Surrogate-model predictions

cubic YAg(110) grown on tetragonal Ba2ZrS4(001) by surrogate r²SCAN+rVV10 (remark: this method failed a lab check: work of separation) -> work of separation (WoS) 1.22 J/m^2